These calculated values have been blurred a little, so none is exact

Calculations on germanium on the aluminum site next to a Zr_Al substitution in wurtzite AlN with approximate HSE06 (remark: the host may rearrange around Ge_Al–Zr_Al(-2)) yield a pair binding energy for a Fermi level at the conduction band's bottom of 1.48 eV.

Calculations on the Mg-on-Ga substitution immediately neighbouring one H atom in an interstitial position in wurtzite GaN (space group P63mc) with approximate HSE06 yield a binding energy for E_F pinned at the conduction band's bottom of 0.19 eV.

With approximate HSE06, we obtain for a H_i interstitial beside the O vacancy in monoclinic ZrO2 a binding energy of the pair in charge state -2 of 0.82 eV.

With approximate HSE06, we obtain for a complex of As substituting for Si and a Pt_Si substitution in diamond cubic Si a binding energy with pair and constituents neutral of 1.02 eV.

With approximate HSE06, we obtain for the 1NN complex of one La atom in place of a host Hf atom with Mg occupying one Hf site in HfZrO4 (space group Pc) (an ordered alloy) a binding energy for La_Hf(-1) + Mg_Hf(-2) → La_Hf–Mg_Hf(-3) of -0.27 eV.

With approximate HSE06, we obtain for the C_O-H_i complex in polar orthorhombic HfO2 a defect-pair binding energy for C_O(0) + H_i(+1) → C_O–H_i(+1) of 0.97 eV.

With approximate HSE06, we obtain for substitutional boron on the carbon sublattice next to a carbon atom at an interstitial site in 4H-SiC a binding energy, neutral complex from neutral partners of 2.45 eV.

Calculations on a nearest-neighbor pair of a Sn atom occupying a Ga site and Ca at a Ga site in beta-Ga2O3 with approximate HSE06 yield a pair binding energy (Ca_Ga(0) + Sn_Ga(+1) → Ca_Ga–Sn_Ga(+1)) of 0.11 eV.